Machine-learning estimates, not calculations

| Compound | Method | Remark | Work of separation [J/m2] |
|---|---|---|---|
| P4/mmm BaNb4O6(100) on Fd-3m ZnGa2O4(100) | estimated r2SCAN+rVV10 | this method failed a lab check: work of separation | 2.98 |
| cubic Cu (110) deposited on hexagonal MnAs (10-10) | estimated r2SCAN+rVV10 | - | 2.07 |
| Fm-3m Al(100) on P-3m1 SrMg2Sb2(0001) | estimated r2SCAN+rVV10 | this method failed a lab check: work of separation | 0.77 |
| Pnma CuSbS2(001) on Pnma GeSe(100) | estimated r2SCAN+rVV10 | - | 0.38 |
| Rh (111) on top of TaN-terminated Ta$_{2}$N (11−21) | estimated r2SCAN+rVV10 | this method has passed no lab check, and failed one on pairs that react | 5.2 |
| hexagonal NbN (10-11) deposited on tetragonal Th$_{2}$N$_{2}$Te (102) | estimated r2SCAN+rVV10 | this method failed a lab check: work of separation | 1.69 |
| trigonal SrMg$_{2}$Bi$_{2}$ (0001) deposited on orthorhombic BiNbO$_{4}$ (010) | estimated r2SCAN+rVV10 | - | 0.97 |
| Pnma Ir2Si(100) on P42/nmc HfO2(100) | estimated r2SCAN+rVV10 | this method failed a lab check: work of separation | 1.97 |